crystal	theory	remark	static dielectric constant ε_0
amorphous Hf69La16Te11Mo4 oxide	ML-r²SCAN	a learned potential made the glass	19.4
amorphous Sn79Zn14Ga7 oxide	ML-r²SCAN	a learned potential made the glass	14.5
amorphous Fe43Y36Zr21 oxynitride with 22% N	ML-r²SCAN	a learned potential made the glass	20.0
amorphous Al52Si48 oxynitride with 56% N	ML-r²SCAN	a learned potential made the glass	8.6